Surrogate-model predictions for known or invented materials (not calculations)

Compound	Symmetry	System	Functional	Remark	Result
ruthenium containing dissolved indium at 450 kelvin	-	-	ML-DFT-r2SCAN	-	grain boundary segregation free energy -0.75 eV
SiP2O7NH3	P3	(0001) surface	ML-DFT-r2SCAN	-	VBM depth below vacuum 7.23 eV
Er3Si5 on GaN(10-10)	-	-	ML-DFT-r2SCAN	-	γ_int 0.12 J m⁻²
RhIrSb₆	Pccm	-	ML-DFT-r2SCAN	-	shear elastic modulus 64 GPa
(SnO₂)₀.₈₈₂(Al₂O₃)₀.₀₇₅(ZnO)₀.₀₄₃ glass	-	-	ML-r2SCAN+rVV10	a learned potential made the glass	density 6.23 g/cm3
Pd₇AgO₂	P4̄b2	-	ML-DFT-r2SCAN	-	ħω_p 3.07 eV
In₀.₁₈₇₅Ga₀.₈₁₂₅As/In₀.₁₈₇₅Al₀.₁₈₇₅Ga₀.₆₂₅As interface, (110) orientation, at the in-plane lattice constant of Si	-	-	ML-HSE06 + SOC	this method failed a lab check	barrier height for electrons going from In₀.₁₈₇₅Ga₀.₈₁₂₅As to In₀.₁₈₇₅Al₀.₁₈₇₅Ga₀.₆₂₅As 0.06 eV
Ba₃B₂N₄	P2₁2₁2₁	-	ML-DFT-r2SCAN	-	formation energy from the elements -1.20 eV atom⁻¹
Al₁₅B₅P₉N₃O₁₂	Imm2	-	ML-r2SCANh	-	total (electronic + ionic) dielectric constant 7.4
Co(0001) on top of Mg-terminated KMgF₃(001)	-	-	ML-r2SCAN+rVV10 with HSE06 band edges	-	n-type Schottky barrier height 4.77 eV
Y2Co2Si2O	I4/mmm	-	ML-DFT-r2SCAN	-	shear elastic modulus 85 GPa
Au₂Ag(0001)	R3̄m	-	ML-r2SCAN+rVV10	-	surface energy 1.10 J m⁻²
C12H17FN2O3	P-1	-	ML-r2SCAN+rVV10	-	bulk modulus K 13.7 GPa
Ag₂₃Ta₂₀Sb₄₅Se₁₂ glass (at.%)	-	-	ML-r2SCAN with HSE06's shift	a learned potential made the glass; this method failed a lab check	predicted band gap energy by the Tauc method 0.98 eV
CdGaSbS	R3m	-	ML-DFT-r2SCAN	-	r2SCAN-BTE orientationally averaged lattice thermal conductivity at room temperature in the isotopically pure limit 12.8 W m⁻¹ K⁻¹
In₀.₈₁₂₅Al₀.₁₈₇₅As₀.₅₆₂₅P₀.₄₃₇₅/In₀.₃₇₅Al₀.₆₂₅As₀.₇₅P₀.₂₅ interface, (110) orientation, at the in-plane lattice constant of ZnTe	-	-	ML-HSE06 + SOC	this method failed a lab check	barrier height for electrons going from In₀.₈₁₂₅Al₀.₁₈₇₅As₀.₅₆₂₅P₀.₄₃₇₅ to In₀.₃₇₅Al₀.₆₂₅As₀.₇₅P₀.₂₅ 0.36 eV
SrPt2Si	P6222	-	ML-DFT-r2SCAN	-	ħω_p 2.90 eV
ML MoSe₂/Bi(0001)	-	-	ML-r2SCAN+rVV10 with HSE06 band edges	this method failed a lab check	n-type Schottky barrier height 0.30 eV
SrNiDyS₃	Pm3̄m	-	ML-DFT-HSE06	4f levels left out	predicted E_g 0.57 eV
TbScS₃	Pnma	-	ML-DFT-r2SCAN	-	formation energy from the elements -2.32 eV atom⁻¹
Ca₂SnSe₄	P2₁/m	-	ML-r2SCAN+rVV10	-	electron effective mass 0.45 m_e
NaCaPO4	Cmcm	-	ML-r2SCAN and PBEsol+U	-	ε_∞ 2.68
YOF	P2₁/c	Zr dopant on an Y site (ZrY), under the most favorable growth conditions for the defect	ML-r2SCAN with HSE06 band edges	further charges may be stable	defect formation energy with E_F halfway between the VBM and CBM -0.80 eV
Sr2GaTaO6	I4/m	Li on Sr's site	an ML model of the study of a defect (r2SCAN, against HSE06's band edges, with one trapped carrier's self-interaction removed)	further charges may be stable	ΔH_f of the defect at E_F = E_VBM + E_g/2 in its most favorable growth limit 0.42 eV
(Al₂O₃)₀.₃₂₅(GeO₂)₀.₃₈₄(HfO₂)₀.₂₉₁ glass	-	-	ML-r2SCAN with HSE06's shift	a learned potential made the glass; this method failed a lab check	predicted band gap energy by the Tauc method 5.13 eV
AgPd₅(101̄2)	P6/mmm	-	ML-DFT (LDA)	-	work function Φ 5.30 eV
Pt(111) on top of Mo₂C(111)	-	-	ML-r2SCAN+rVV10	this method failed a lab check	ideal work of separation 4.08 J m⁻²
CuTiO3	P-62m	(11-20) surface	ML-r2SCAN+U+rVV10	-	surface energy 0.91 J m⁻²
orthorhombic Ca₂SnO₄(010)/HfSiS₄(110) [I4₁/amd], lattice match 2	-	-	ML-r2SCAN+rVV10	this method failed a lab check	ideal work of separation 1.02 J m⁻²
PdCu₃ in contact with ZnTe(110)	-	-	ML-DFT-r2SCAN	-	γ_int 0.86 J m⁻²
Fe₄Al₂RuSi₂(011)	Cmcm	-	ML-DFT-r2SCAN	-	energy of oxygen adsorption with the regularized-restored SCAN (r²SCAN) functional -1.11 eV
(TiO₂)₀.₇₃(BaO)₀.₂(ZnO)₀.₀₇ glass	-	-	ML-r2SCAN+rVV10	a learned potential made the glass	energy of formation ΔE_f -3.29 eV atom⁻¹